Estimates, from a fitted model

# ML-estimated high-frequency dielectric constant; ML-estimated Debye temperature Θ_D [K]; ML-estimated atomic volume [Å³ per atom]; ML-estimated total thermal conductivity [W m⁻¹ K⁻¹]; ML-estimated shear modulus [GPa]
Ge2Bi2SeO4: 8.7, 249, 17.67, 1.2, 33.3
PbSbSe₁.₅₆CuS₁.₄₄: 12.1, 191, 24.1, 0.54, 18.0
Al₀.₁₂Ga₀.₃₈In₀.₅As₀.₀₂P₀.₉₈: 8.9, 359, 22.8, 7.7, 40.9
TbYO3: 3.87, 446, 14.36, 3.1, 74
SbP: 23.7, 253, 23.9, 9, 28.2
BaHfTi2S8: 7.8, 272, 22.8, 0.9, 24.0
TbAgSe2: 7.5, 206, 24.8, 0.9, 24.2
Cd₀.₉Zn₀.₁As₂: 11.1, 219, 25.1, 1.7, 21.6